ML-r2SCAN + SOC predicts that triclinic C6H8GeN4O3 (P-1, #2) has a spin splitting ΔCB of 0.0 meV.